ML-r2SCAN predicts that rhombohedral La3FeIn4 (R-3m, rhombohedral) has an energy of formation of -0.43 eV/atom.
ML-HSE06 gives P_Si in cubic silicon (Fd-3m, cubic) (remark: further charges may be stable) a transition level above valence band (+1/0) of 1.11 eV.